Estimated by a model fitted to DFT

crystal	space group	case	theory	result
cubic diamond (C)	-	complex of a substitutional oxygen dopant and copper in an interstitial position (O_C–Cuᵢ)	ML-predicted DFT-HSE06	binding energy (> 0 is attractive) for O_C× + Cuᵢ× → (O_C-Cuᵢ)× 3.38 eV
rutile GeO₂	P4₂/mnm	complex of a boron-on-germanium substitution and a tellurium-on-oxygen substitution (B_Ge–Te_O)	ML-DFT-HSE06	binding energy (> 0 is attractive) for B_Ge′ + Te_O•••• → (B_Ge-Te_O)••• 3.68 eV
α-quartz SiO₂	-	complex of an oxygen vacancy defect and copper in an interstitial position (Vac_O–Cuᵢ)	surrogate DFT-HSE06	binding energy (> 0 is attractive) for neutral pair from neutral constituents 1.78 eV
corundum (Al₂O₃)	-	complex of a beryllium-on-aluminum substitution and a strontium-on-aluminum substitution (Be_Al–Sr_Al)	estimated DFT-HSE06	binding energy (> 0 is attractive) for E_F at midgap -0.09 eV
rhombohedral LaAlO₃	R3̄c	complex of a gallium-on-lanthanum substitution and a native oxygen interstitial (Ga_La–Oᵢ)	ML-predicted DFT-HSE06	binding energy (> 0 is attractive) for E_F at the CBM 0.37 eV
monoclinic ZrO₂	-	complex of a silver-on-zirconium substitution and a molybdenum-on-zirconium substitution (Ag_Zr–Mo_Zr)	surrogate DFT-HSE06	binding energy (> 0 is attractive) for Ag_Zr′′′ + Mo_Zr•• → (Ag_Zr-Mo_Zr)′ 1.54 eV
zinc-blende GaAs	-	complex of a sulfur-on-arsenic substitution and carbon in an interstitial position (S_As–Cᵢ)	estimated DFT-HSE06	binding energy (> 0 is attractive) for S_As• + Cᵢ× → (S_As-Cᵢ)• 0.43 eV
rutile SnO2	P42/mnm	C on O's site next to Ta on Sn's site	ML-predicted DFT-HSE06	binding energy (> 0 is attractive) for C_O′ + Ta_Sn• → (C_O-Ta_Sn)× 0.44 eV
monoclinic HfO2	P21/c	Mg on Hf's site next to Te on O's site	ML-predicted DFT-HSE06	binding energy (> 0 is attractive) for Mg_Hf′′ + Te_O•• → (Mg_Hf-Te_O)× 2.59 eV
ordered Hf₀.₅Zr₀.₅O₂	Pc	complex of a tellurium-on-oxygen substitution and a native zirconium interstitial (Te_O–Zrᵢ), ordered alloy structure	ML-DFT-HSE06	binding energy (> 0 is attractive) for Te_O× + Zrᵢ•• → (Te_O-Zrᵢ)•• 0.68 eV
4H-SiC	-	complex of a gallium-on-silicon substitution and a tungsten-on-carbon substitution (Ga_Si–W_C)	ML-DFT-HSE06	binding energy (> 0 is attractive) for E_F at the CBM 0.44 eV
CuAu-type In₀.₅Ga₀.₅As	-	complex of a fluorine-on-arsenic substitution and a magnesium-on-gallium substitution (F_As–Mg_Ga), ordered alloy structure	ML-estimated DFT-HSE06	binding energy (> 0 is attractive) for F_As•• + Mg_Ga′ → (F_As-Mg_Ga)• 1.47 eV